Estimates from a network trained on simulations.

We ran ML-DFT-r2SCAN on ScPb5Ru7 (Imm2) and found that its fraction of daylight transmitted by a 10-nm-thick film is 16.9 %.
We ran ML-DFT-r2SCAN on La4Y4NiPt7 (P21/m) and found that its fraction of daylight transmitted by a 10-nm-thick film is 31.9 %.
When B3Zn2Ga2 (C2/m, no. 12) is calculated with ML-DFT-r2SCAN, the fraction of daylight transmitted by a 10-nm-thick film is 20.0 %.
We ran ML-DFT-r2SCAN on Mg8Fe8GePt4 (Immm, no. 71) and found that its fraction of daylight transmitted by a 10-nm-thick film is 26.1 %.
When CaTi8Ga4 (I4/mmm, no. 139) is calculated with ML-DFT-r2SCAN, the fraction of daylight transmitted by a 10-nm-thick film is 22.6 %.
We ran ML-DFT-r2SCAN on CaIr12Bi3 (P-42m, no. 111) and found that its fraction of daylight transmitted by a 10-nm-thick film is 13.2 %.
We ran ML-DFT-r2SCAN on Ca3HfTiCu5Ge13 (Pmmm, no. 47) and found that its fraction of daylight transmitted by a 10-nm-thick film is 19.2 %.
When Hf4CuPtC2 (P-6m2) is calculated with ML-DFT-r2SCAN, the fraction of daylight transmitted by a 10-nm-thick film is 37.3 %.